Surrogate-model predictions.

## 1L-MoSSe (S side down) contacted by Td-WTe₂
ML-r²SCAN+rVV10 with HSE06 band edges results
remark: this method failed a lab check
electron barrier: 0.33 eV

## 1L-phosphorene contacted by Y(0001)
ML-r²SCAN+rVV10 with HSE06 band edges results
remark: this method failed a lab check
electron barrier: 0.70 eV

## 1L-SnS₂ contacted by Sb(011̄2)
ML-r²SCAN+rVV10 with HSE06 band edges results
remark: this method failed a lab check
electron barrier: 0.23 eV

## 1L-MoSe₂ contacted by Cu(111)
ML-r²SCAN+rVV10 with HSE06 band edges results
remark: this method failed a lab check
electron barrier: 0.60 eV

## 1L-PtS₂ contacted by Y(0001)
ML-r²SCAN+rVV10 with HSE06 band edges results
remark: this method failed a lab check
electron barrier: 1.57 eV

## 1L-WS₂ contacted by CoSi₂(111)
ML-r²SCAN+rVV10 with HSE06 band edges results
remark: this method failed a lab check
electron barrier: 1.32 eV

## monolayer WSSe (S side down) on Rh(111)
ML-r²SCAN+rVV10 with HSE06 band edges results
remark: this method failed a lab check
electron barrier: 0.80 eV

## 1L-MoSi₂N₄ contacted by Cu(100)
ML-r²SCAN+rVV10 with HSE06 band edges results
remark: this method failed a lab check
electron barrier: 0.13 eV

## monolayer antimonene on Nb2CS2
ML-r²SCAN+rVV10 with HSE06 band edges results
remark: this method failed a lab check
electron barrier: 1.59 eV

## 1L-h-BN contacted by In(001)
ML-r²SCAN+rVV10 with HSE06 band edges results
remark: this method failed a lab check
electron barrier: 2.61 eV

## monolayer SnS2 on In(101)
ML-r²SCAN+rVV10 with HSE06 band edges results
remark: this method failed a lab check
electron barrier: 0.16 eV

## monolayer GaS on ZrN(100)
ML-r²SCAN+rVV10 with HSE06 band edges results
remark: this method failed a lab check
electron barrier: 0.43 eV